Estimates, from a fitted model

Bear in mind that KSrN (space group Pnma) has an ML-estimated formation enthalpy of -0.26 eV/atom.
Property summary for K3H8F11: ML-estimated heat of formation, -2.1 eV/atom.
If I recall correctly, F5Sb has an ML-estimated formation enthalpy of -2.40 eV/atom.
Re: ML-estimated formation energy of SbNH2
It's 0.14 eV/atom.
In addition, the ML-estimated formation enthalpy of Sm2Pt2O7 is -2.25 eV per atom.
If I recall correctly, Nb6In5 has an ML-estimated formation enthalpy of -0.11 eV/atom.
The ML-estimated formation enthalpy of GdRhO3 is on the order of -2.47 eV/atom.
As a reference point, S4Sn9 has an ML-estimated heat of formation of -0.30 eV/atom.
The ML-estimated formation enthalpy of Ba3TlF7 has a value of -3.6 eV/atom.
Tl2SnTe3Cl18: ML-estimated heat of formation = -0.82 eV per atom
Lab notebook, p. 12: Si9Pt2, ML-estimated formation enthalpy per atom = -0.28 eV/atom